Learned estimates of DFT results (not simulated directly).

amorphous Si-Y-Ti-Al-O-N (cation ratio Si:Y:Ti:Al = 63:26:6:5, N/(N+O) = 0.36) by an ML model of a learned potential -> ρ_mass 3.5 g/cm3
amorphous Ga30As30S34Se6 by an ML model of a learned potential -> ρ_mass 3.9 g/cm3
amorphous aluminum magnesium oxide (Mg/(Al+Mg) = 0.2) by an ML model of a learned potential -> ρ_mass 2.9 g/cm3
amorphous SiTiLaOx (Si:Ti:La = 71:20:9) by an ML model of a learned potential -> ρ_mass 2.8 g/cm3
amorphous SiO2-TiO2 (molar ratio 96:4) by an ML model of a learned potential -> ρ_mass 2.2 g/cm3
amorphous Ga–Sb–S (66 at.% Ga, 21 at.% Sb and 13 at.% S) by an ML model of a learned potential -> ρ_mass 4.9 g/cm3
amorphous Pd52Si37Al11 oxide by an ML model of a learned potential -> ρ_mass 3.3 g/cm3
amorphous Si-Al-Sc-O-N (cation ratio Si:Al:Sc = 71:16:13, N/(N+O) = 0.3) by an ML model of a learned potential -> ρ_mass 2.8 g/cm3
amorphous Ge–As–Se–S (23 at.% Ge, 24 at.% As, 10 at.% Se and 43 at.% S) by an ML model of a learned potential -> ρ_mass 3.3 g/cm3
amorphous Ti73As27 oxide by an ML model of a learned potential -> ρ_mass 4.1 g/cm3
amorphous Sb28Te10Si8S54 by an ML model of a learned potential -> ρ_mass 3.7 g/cm3
amorphous Ga-Sr-O-N (cation ratio Ga:Sr = 70:30, N/(N+O) = 0.38) by an ML model of a learned potential -> ρ_mass 4.4 g/cm3
amorphous AlTaSrOx (Al:Ta:Sr = 59:24:17) by an ML model of a learned potential -> ρ_mass 4.7 g/cm3
amorphous Si–As–Se (3 at.% Si, 11 at.% As and 86 at.% Se) by an ML model of a learned potential -> ρ_mass 4.0 g/cm3
amorphous Sb23Ge8Se69 by an ML model of a learned potential -> ρ_mass 4.8 g/cm3
amorphous Ga–Ge–As–S (6 at.% Ga, 10 at.% Ge, 28 at.% As and 56 at.% S) by an ML model of a learned potential -> ρ_mass 3.1 g/cm3
amorphous Si-Sc-O-N (cation ratio Si:Sc = 95:5, N/(N+O) = 0.18) by an ML model of a learned potential -> ρ_mass 2.5 g/cm3
amorphous Ga38Sb13Te36Se13 by an ML model of a learned potential -> ρ_mass 5.2 g/cm3
amorphous As55La28Y17 oxynitride with 5% N by an ML model of a learned potential -> ρ_mass 4.9 g/cm3
amorphous As16Ge13Si46S25 by an ML model of a learned potential -> ρ_mass 3.3 g/cm3
amorphous Al-Mg-O-N (cation ratio Al:Mg = 70:30, N/(N+O) = 0.2) by an ML model of a learned potential -> ρ_mass 2.9 g/cm3
amorphous Ga–Ge–Se (7 at.% Ga, 38 at.% Ge and 55 at.% Se) by an ML model of a learned potential -> ρ_mass 4.6 g/cm3
amorphous Si48Y34Sc18 oxynitride with 39% N by an ML model of a learned potential -> ρ_mass 3.9 g/cm3
amorphous Si51La30Sc19 oxynitride with 15% N by an ML model of a learned potential -> ρ_mass 4.1 g/cm3
amorphous Ge71Mg24Ti5 oxide by an ML model of a learned potential -> ρ_mass 3.5 g/cm3
amorphous silicon scandium lanthanum oxide (Sc/(Si+Sc+La) = 0.14, La/(Si+Sc+La) = 0.04) by an ML model of a learned potential -> ρ_mass 2.5 g/cm3
amorphous As–Te–Se (73 at.% As, 7 at.% Te and 20 at.% Se) by an ML model of a learned potential -> ρ_mass 4.6 g/cm3
amorphous Si51Y39Al10 oxynitride with 27% N by an ML model of a learned potential -> ρ_mass 3.8 g/cm3
amorphous Si70Y17La13 oxide by an ML model of a learned potential -> ρ_mass 3.3 g/cm3
amorphous Si-Sr-Al-Ti-O-N (cation ratio Si:Sr:Al:Ti = 33:33:29:5, N/(N+O) = 0.21) by an ML model of a learned potential -> ρ_mass 3.4 g/cm3
amorphous Si-Sc-O-N (cation ratio Si:Sc = 88:12, N/(N+O) = 0.35) by an ML model of a learned potential -> ρ_mass 2.7 g/cm3
amorphous Si-Mg-Ta-O-N (cation ratio Si:Mg:Ta = 55:34:11, N/(N+O) = 0.12) by an ML model of a learned potential -> ρ_mass 3.3 g/cm3